1. (In,Sn)Ox-inserted amorphous SiO2/HfO2 (inserted cations: 50% In, 50% Sn): ML-r2SCAN (remark: a learned potential made the glass; this method failed a lab check; the HfO2 is largely crystalline) threshold-voltage change (ΔVTH) -0.083 V
2. (Zr,Co)Ox-inserted amorphous SiO2/HfO2 (inserted cations: 75% Zr, 25% Co): ML-r2SCAN (remark: a learned potential made the glass; this method failed a lab check; the HfO2 is largely crystalline) threshold-voltage change (ΔVTH) -0.158 V
3. (Lu,B)Ox-inserted amorphous SiO2/HfO2 (inserted cations: 75% Lu, 25% B): ML-r2SCAN (remark: a learned potential made the glass; this method failed a lab check; the HfO2 is largely crystalline) threshold-voltage change (ΔVTH) -0.204 V
4. amorphous SiO2/HfO2 with a mixed-oxide dipole layer (50% Ga, 50% La, 10.9×10¹⁴ cations/cm²): ML-r2SCAN (remark: a learned potential made the glass; this method failed a lab check; the HfO2 is largely crystalline) threshold-voltage change (ΔVTH) -0.357 V
5. (Be,Li)Ox-inserted amorphous SiO2/HfO2 (inserted cations: 75% Be, 25% Li): ML-r2SCAN (remark: a learned potential made the glass; this method failed a lab check; the HfO2 is largely crystalline) threshold-voltage change (ΔVTH) -0.226 V
6. (Ca,B)Ox-inserted amorphous SiO2/HfO2 (inserted cations: 75% Ca, 25% B): ML-r2SCAN (remark: a learned potential made the glass; this method failed a lab check; the HfO2 is largely crystalline) threshold-voltage change (ΔVTH) -0.719 V
7. (Eu,Nb)Ox-inserted amorphous SiO2/HfO2 (inserted cations: 50% Eu, 50% Nb): ML-r2SCAN (remark: a learned potential made the glass; this method failed a lab check; the HfO2 is largely crystalline) threshold-voltage change (ΔVTH) -0.236 V
8. amorphous SiO2/HfO2 with an oxide layer of 50% Ba and 50% Zr: ML-r2SCAN (remark: a learned potential made the glass; this method failed a lab check; the HfO2 is largely crystalline) threshold-voltage change (ΔVTH) -0.860 V
9. (C,Dy)Ox-inserted amorphous SiO2/HfO2 (inserted cations: 75% C, 25% Dy): ML-r2SCAN (remark: a learned potential made the glass; this method failed a lab check; the HfO2 is largely crystalline) threshold-voltage change (ΔVTH) -0.499 V
10. (Cs,Sn)Ox-inserted amorphous SiO2/HfO2 (inserted cations: 50% Cs, 50% Sn): ML-r2SCAN (remark: a learned potential made the glass; this method failed a lab check; the HfO2 is largely crystalline) threshold-voltage change (ΔVTH) -1.172 V
11. (Sn,Eu)Ox-inserted amorphous SiO2/HfO2 (inserted cations: 75% Sn, 25% Eu): ML-r2SCAN (remark: a learned potential made the glass; this method failed a lab check; the HfO2 is largely crystalline) threshold-voltage change (ΔVTH) -0.118 V
12. (Yb,Y)Ox-inserted amorphous SiO2/HfO2 (inserted cations: 75% Yb, 25% Y): ML-r2SCAN (remark: a learned potential made the glass; this method failed a lab check; the HfO2 is largely crystalline) threshold-voltage change (ΔVTH) -0.297 V
13. amorphous SiO2/HfO2 with an oxide layer of 75% Ca and 25% Ba: ML-r2SCAN (remark: a learned potential made the glass; this method failed a lab check; the HfO2 is largely crystalline) threshold-voltage change (ΔVTH) -1.045 V
14. (Nb,Y)Ox-inserted amorphous SiO2/HfO2 (inserted cations: 75% Nb, 25% Y): ML-r2SCAN (remark: a learned potential made the glass; this method failed a lab check; the HfO2 is largely crystalline) threshold-voltage change (ΔVTH) -0.183 V
15. (B,Ge)Ox-inserted amorphous SiO2/HfO2 (inserted cations: 75% B, 25% Ge): ML-r2SCAN (remark: a learned potential made the glass; this method failed a lab check; the HfO2 is largely crystalline) threshold-voltage change (ΔVTH) -0.151 V
16. (Gd,Sr)Ox-inserted amorphous SiO2/HfO2 (inserted cations: 75% Gd, 25% Sr): ML-r2SCAN (remark: a learned potential made the glass; this method failed a lab check; the HfO2 is largely crystalline) threshold-voltage change (ΔVTH) -0.671 V